Machine-learning estimates, not calculations

surrogate r2SCAN+rVV10 predicts that the hexagonal C (0001)/Zn<sub>2</sub>SnO<sub>4</sub> (001) [spinel (100)] interface (remark: this method failed a lab check: work of separation) has a W<sub>sep</sub> of 0.44 J/m². surrogate r2SCAN+rVV10 predicts that P-3m1 Sc2C(01-11) on Cmcm Nb2B3(010) has a W<sub>sep</sub> of 4.12 J/m². surrogate r2SCAN+rVV10 gives the Nb<sub>2</sub>AlC (0001)/CuGaSe<sub>2</sub> (101) interface (remark: this method failed a lab check: work of separation) a W<sub>sep</sub> of 2.92 J/m². surrogate r2SCAN+rVV10 predicts that the TiSe<sub>2</sub> (0001)/MnIr (110) interface has a W<sub>sep</sub> of 1.69 J/m².